Estimates, from a fitted model

# ML-estimated band gap [electronvolts]; ML-estimated highest phonon frequency [cm⁻¹]; ML-estimated bulk modulus [GPa]
KTe$_3$MnIn: 1.46 209 19.1
NiIn$_2$BaS$_5$: 1.55 388 45.4
Cs$_2$TaAgSe$_4$: 2.29 282 14.9
Cs$_{0.86}$Rb$_{0.14}$SnI$_3$: 1.31 97.1 13.9
Ag$_{0.1}$Cu$_{1.96}$Zn$_{1.02}$Ge$_{0.57}$Si$_{0.41}$Se$_4$: 1.59 397 68
Ba$_2$MgTe$_3$: 2.63 209 32.6
Li$_2$Fe$_2$SiS$_6$: 1.69 547 43.3
NdCo0.75Al0.25O3: 1.65 709 178
HGaF$_2$: 6.45 1963 13.4
Na2Ga2SiSe6: 2.90 448 25.9
Na2.4Ca0.6CdSb2: 0.79 207 30.4